# Machine-learning estimates for real and hypothetical materials (not calculations)

With ML-r2SCAN+rVV10, we obtain for Fm-3m PbF2(110) on C2/m Sb2AsS2(20-1) (remark: this method failed a lab check) a work of separation W_sep of 0.36 J/m2.

With ML-r²SCAN, we obtain for the Y₇Ni₂Te₂(110) surface (Imm2, #44) a surface energy per unit area of 0.85 J/m2.

With ML-r²SCAN, we obtain for the a-SiO₂–ScFe interface (remark: a learned potential made the glass; this method failed a lab check) a Φm,eff of 3.29 eV.

Calculations on the Ru(0001)–CuAl2-structured Ta₂Si(101) interface with ML-r2SCAN+rVV10 (remark: this method failed a lab check) yield a work of separation W_sep of 5.18 J/m2.

Calculations on a dilute Ru impurity in elemental antimony (R3̄m, #166) with ML-r2SCAN+rVV10 yield a solution enthalpy referenced to the pure solute element of 1.32 eV.

With ML-r²SCAN, we obtain for the (001) surface of Sc3FeRu4 (P4/mmm) a surface energy per unit area of 2.19 J/m2.

Calculations on Tl2Ca2TaO5 (Cmmm) with ML-r²SCAN yield an estimated band gap of 0.00 eV.

With ML-r²SCAN, we obtain for the TeWO₄(112) surface (I4₁/a, #88) (from the bulk band edges) a VBM depth below vacuum of 5.99 eV.

With an ML model of the study of a defect (r2SCAN, against HSE06's band edges), we obtain for vanadium substituting for chromium in CuScCr₄S₈ (F4̄3m, #216) (remark: further charges may be stable) a defect formation energy for a midgap Fermi level, minimized over the allowed atomic chemical potentials of 0.41 eV.

With ML-r2SCAN+rVV10, we obtain for the BeTeSe₃(001) surface (Pnma, #62) (from the bulk band edges) a VBM depth below vacuum of 5.36 eV.

Calculations on the CuSb₆O₈(SeO₄)₂(100) surface (P1̄, #2) (from the bulk band edges) with ML-HSE06 yield a VBM depth below vacuum of 7.15 eV.

Calculations on nitrogen substituting for selenium (N_Se) in ZnInAl₂AsSe₄ (C2, #5) with an ML model of the study of a defect (r2SCAN+rVV10, against HSE06's band edges, with one trapped carrier's self-interaction removed) (remark: further charges may be stable) yield a defect formation energy for a midgap Fermi level, minimized over the allowed atomic chemical potentials of 2.25 eV.

With ML-r2SCAN+rVV10, we obtain for SiTeSe₄ (C2/m, #12) an estimated band gap of 0.23 eV.

Calculations on V vacancy in CuZn2VTe4 (I-42m) (in the growth that favours it most) with ML-r2SCAN with HSE06 band edges (remark: further charges may be stable) yield a defect formation enthalpy with the Fermi energy at midgap of 1.11 eV.

With ML-r2SCAN+rVV10, we obtain for amorphous Al77Si23 oxynitride with 18% N (remark: a learned potential made the glass) an energy of formation of -2.78 eV per atom.

Calculations on Ta4Sn3GeIr4 (C2) with ML-r2SCAN+rVV10 yield a formation energy per atom of -0.54 eV per atom.

With ML-r²SCAN, we obtain for the a-SiO₂/a-HfO₂ interface with Gd–Dy oxide interlayer (cation ratio 50:50) (remark: a learned potential made the glass; this method failed a lab check; the HfO2 is largely crystalline) a ΔVth of -0.414 V.

With ML-r²SCAN, we obtain for the (011) surface of CsLi2ZnCdPdSe5 (P-1) a VBM depth below vacuum of 4.39 eV.

With ML-r2SCAN with HSE06 band edges, we obtain for Hf on Gd's site in Gd2WO6 (Pmn21) (remark: further charges may be stable) a (1+/0) CTL above the VBM of 3.65 eV.

Calculations on chlorine substituting for oxygen (Cl_O) in Pb₂Be₄O₇ (P6₃mc, #186) with ML-HSE06 (remark: further charges may be stable) yield a (1+/0) CTL above the VBM of 3.12 eV.

With ML-r²SCAN, we obtain for Ca₂Pd₂In (P4/mbm, #127) a G-modulus of 26.7 GPa.

With ML-r2SCAN+rVV10 with HSE06 band edges, we obtain for the Fm3̄m Co₂FeAl(111)/I4/mmm SnF₄(001) interface (remark: this method failed a lab check) a ΦBn of 0.03 eV.

Calculations on Zr₅Ca₂Pu₃O₁₅ (I4/m, #87) with ML-HSE06 yield an estimated band gap of 0.06 eV.

With ML-r2SCAN+U+rVV10, we obtain for KAg₂VCl₆ (R3̄, #148) an average electron effective mass of 11.0 m_e.

With ML-r²SCAN, we obtain for the a-SiO₂/a-HfO₂ interface with La–Ba oxide interlayer (cation ratio 75:25) (remark: a learned potential made the glass; this method failed a lab check; the HfO2 is largely crystalline) a ΔVth of -0.889 V.

Calculations on the Y₂Co₂Sn₂C(131) surface (C2/m, #12) with ML-r²SCAN yield a surface energy per unit area of 1.16 J/m2.

Calculations on Tl₂MoO₆ (P2/c, #13) with ML-HSE06 yield an estimated band gap of 2.33 eV.

With ML-r²SCAN, we obtain for Sr₁₆CuNiAu₄ (R3̄m, #166) a formation energy per atom of -0.28 eV per atom.

Calculations on nitrogen substituting for oxygen (N_O) in CdB₄O₇ (Pmn2₁, #31) (in the growth that favours it most) with ML-r2SCAN with HSE06 band edges (remark: further charges may be stable) yield a defect formation enthalpy with the Fermi energy at midgap of 1.68 eV.

With ML-r²SCAN, we obtain for amorphous Al₀.₆₃Y₀.₃₇O₀.₅₄₃N₀.₆₃₈ (remark: a learned potential made the glass) a low-frequency dielectric constant of 14.3.

With ML-r²SCAN, we obtain for Hf₂Be₂C₃ (R3̄m, #166) a formation energy per atom of -0.69 eV per atom.

Calculations on the lutetium sesquisulfide(010) surface (Fddd, #70) with ML-r²SCAN yield a VBM depth below vacuum of 5.69 eV.